rhombohedral Fe2ScSb3 (space group R3m) by ML-DFT-r2SCAN -> spectral reflectance R(λ) at 650 nm 51.1 %
Ni14PdZn (space group Amm2) by ML-DFT-r2SCAN -> predicted band gap in the presence of spin-orbit coupling 0.00 eV
CaNbPtZn (space group Amm2) by ML-DFT-r2SCAN -> interband ε2 at 1.25 eV 28.8
tetragonal Ca2CuPd (space group P4/mmm) by ML-DFT-r2SCAN -> VLT (10 nm film) 46.4 %
Ni14PtZn (space group Amm2) by ML-DFT-r2SCAN -> resistivity–mean free path product (ρλ) 8.8 ×10⁻¹⁶ Ω m²
monoclinic Ga3Cr12AlNa16O32 (space group P2/m), neutral missing O atom by ML-DFT-r2SCAN -> change in net magnetic moment per vacancy 0.001 Bohr magnetons
hexagonal W2Al3RuSc3 (space group P-62m) by ML-DFT-r2SCAN -> lowest-energy plasmon 17.1 eV
junction between GaAs and InAs, (001) orientation, at the in-plane lattice constant of InP by ML-HSE06 with spin–orbit coupling -> predicted energy gap of GaAs 0.65 eV
P3121 Se(10-10) on R-3m Ba2PCl(10-14) by ML-r2SCAN+rVV10 with HSE06 band edges -> ΔEc (Se relative to Ba2PCl) -0.38 eV
tetragonal W2NbV (space group P4/mmm) by ML-DFT-r2SCAN -> DOS(EF) (with SOC) 0.73 per eV per atom
CoIn2S4 (space group I-4) by ML-r2SCAN and PBEsol+U -> largest squared electromechanical coupling factor for thickness-shear vibration 2.2 %
Ba2TiS2H2 (space group P-4m2) by ML-DFT-r2SCAN -> largest gap in the phonon spectrum 405 cm⁻¹